Surrogate-model predictions

At the ML-HSE06 level, one Fe atom in an interstitial position as a nearest neighbour of an extra O atom between lattice sites in monoclinic HfO2 shows a binding energy (positive if they attract) (Fe_i(+3) + O_i(0) → Fe_i–O_i(+3)) of 0.32 eV.
According to surrogate HSE06, Fe on Al's site next to O on N's site in 2H-AlN has a binding energy of the -2 complex of 0.65 eV.
At the surrogate HSE06 level, Be substituting for Ga directly beside interstitial Fe in wurtzite GaN (P63mc) shows a binding energy (positive if they attract) (Be_Ga(-1) + Fe_i(+2) → Be_Ga–Fe_i(+1)) of 2.1 eV.
At the ML-estimated HSE06 level, Ag in place of one Ga atom paired with Fe at a Ga site in zinc-blende GaAs shows a binding energy of the neutral pair of 0.21 eV.